Estimated by a model fitted to DFT

Formula; Method; Interfacial work of separation [J/m²]
Fm-3m NbC(100) on Cmcm SrSn(111); ML-r²SCAN+rVV10; 1.04